formula  case  method  solution energy relative to the elemental solute [eV]
bcc chromium  dilute solid solution of phosphorus  ML-DFT-r2SCAN  -0.1